Machine-learning estimates, not calculations

Crystal & Theory & Remark & Work of separation [J/m2] \\
\hline
MoC(11$\bar{2}$0)/Er$_{2}$O$_{2}$Se(01$\bar{1}$1) junction & ML-r2SCAN+rVV10 & this method failed a lab check: work of separation & 1.44 \\
Ag(001) on NbC(110) (rock salt structure) & ML-r2SCAN+rVV10 & this method has passed no lab check, and failed one on pairs that react & 2.37 \\
Y-terminated aluminium diboride-type YB$_{2}$(11$\bar{2}$1)–Bi(0001) interface & ML-r2SCAN+rVV10 & this method has passed no lab check, and failed one on pairs that react & 1.29 \\
P213 RhSi(111) on Fm-3m PtIn2(111) & ML-r2SCAN+rVV10 & - & 2.31 \\